Estimates, from a fitted model

Columns: ML-estimated high-frequency dielectric constant; ML-estimated low-frequency dielectric constant
MnBi0.12Sb1.88S4, 10.1 35.2
LaAgSe2, 8.0 18.2
LiI3O8, 4.04 11.0
NiO0.91F0.09, 4.85 11.1
LiGeAs, 11.8 17.5
RbAsCl4, 3.17 7.7
Al0.41In0.05Ga0.4968B0.0432N, 4.68 10.2
K4Dy3Re2Br21, 3.34 6.6
Sc10TiIr6O29, 6.6 21.9
Pb1.83Mg0.05Nb1.95O6.39 [Fd-3m], 6.0 108
CsCo0.8Ni0.2F3, 2.26 6.5
EuDy4SeS6, 6.3 14.7
VSbSe, 16.4 21.5
Ho2Sn1.98Ge0.02O7 [Fd-3m], 3.91 18.6
Nd2ZrO5, 4.26 19.6
HfZn2Se6, 8.2 15.3